Estimates, from a fitted model

For each compound: ML-estimated volume per atom [Å^3]; ML-estimated thermal conductivity [W/(m K)]
Hg1 Se4 Y2 = 28, 1.27
Ba3 K2 N3 Ni2 = 25, 1.34
Al2 K2 O9 P2 = 14.5, 2.20
S4 Y5 = 22, 13.2
Br1 K1 O6 Sb4 = 19.6, 1.66
H2 O15 P4 Si2 = 10.9, 3.43
Bi1 H4 Mn3 O5 = 11.4, 1.87
Cl1 Mo1 O4 Sc1 = 16.8, 3.16
Ti1 Tl3 = 23, 15.4
VSi3 = 13.2, 17.9
B1 Cl1 Cs1 P1 = 29, 1.82
Ho1 P1 Pd3 = 16.2, 9.0
H8 Mn1 O23 Ta6 Yb2 = 10.6, 2.49
As2 Ba2 Ca2 O1 = 27, 1.10
Br4 Tl2 Zn1 = 33, 0.400
Ce3 Ga1 Mn1 S7 = 22, 1.32
Au2 Ga1 La1 = 21, 13.6
Br7 Fe3 H29 N7 O7 Zn2 = 11.6, 1.25
Br3 N1 Pr2 = 27, 1.19
As<sub>2</sub>Te<sub>0.9</sub>Se<sub>2.1</sub> = 25, 0.95
Cs2 F6 S3 = 22, 0.71
diarsenic pentaselenide = 27, 1.33
CdMg4Se4S = 26, 2.81
TiV<sub>0.2</sub>Cr<sub>0.8</sub>SbO<sub>6</sub> = 10.6, 5.5
KTa3TeO16 = 15.9, 1.62
F5 Se1 Tl1 = 17.4, 0.53
Cs2Mn3Na12Ag18 = 24, 25.4
Dy4Bi3 = 29, 1.93
DyI = 31, 1.36
Co3 Cr2 Ge3 O12 = 10.4, 4.45
Cs1 Cu1 In1 S3 = 27, 0.84
Al1 Br3 Cl6 = 31, 1.00